{"compound": "Y5CuSe4", "space_group": "C2/m", "method": "ML-r2SCAN meta-GGA", "interband ε2 (0.75 eV)": 36.3}